Estimates, from a fitted model

# ML-estimated elastic constant C44 [GPa]; ML-estimated average volume per atom [Å^3]; ML-estimated formation enthalpy [eV atom⁻¹]; ML-estimated maximum zone-centre phonon frequency [THz]
GaN₀.₈₅P₀.₁₅ 91, 12.58, -0.65, 20
CsRb₂Cl₃ 5.0, 36.4, -2.26, 3.9
Al₃GaP₄ 65, 20.4, -0.72, 14
NaCl₀.₇₅O₀.₂₅ 14.7, 20.5, -1.89, 12
Ta₁.₉₄Ni₁₁.₀₆ 112, 11.71, -0.24, 8.7
Zr₀.₉Hf₀.₁C₀.₉₄ 165, 13.24, -1.07, 17
Pr₂₁Bi₇Co₈N₁₂ 37.0, 21.3, -1.08, 16
EuTi₀.₉₈Nb₀.₀₂O₃ 109, 11.96, -3.46, 17
Ti₀.₈₆Y₀.₁₄O₁.₉₀₉ [No. 225] 67, 10.81, -3.37, 25
Br₆ClNi₂Rb₂Tl 5.9, 30.2, -1.22, 8.0
CsRbCl₂ 5.6, 35.8, -2.27, 3.8
Al₀.₉₅Pt₃.₀₅ 108, 14.53, -0.72, 7.6
PbMg₀.₆₅Nb₀.₃₅O₃ 64, 12.99, -2.09, 22
HoNi₂Mn₂Hg [No. 139] 52, 16.46, -0.31, 7.9
DyAs₃ 34.8, 21.3, -0.78, 7.0
Al₈FeGe₆Pt₃ 52, 16.26, -0.49, 11
Zn0.82Mg0.18 32.5, 15.99, -0.08, 7.9
cubic perovskite CaF₃K 20.0, 16.84, -3.73, 11
Ce₄Mn₆Si₆Ag₂O₂₅ 48.1, 12.51, -2.85, 29
Bi0.8P0.2 13.7, 31.5, 0.03, 6.7
Mn₃CoH₆O₁₀ [No. 148] 40.2, 8.45, -1.44, 63
OC2 5.8, 13.21, -0.15, 68
Ga₀.₉₄In₀.₀₆As 57, 22.9, -0.40, 8.1
Mo₀.₉₉Fe₀.₀₁ 108, 15.48, -0.02, 7.7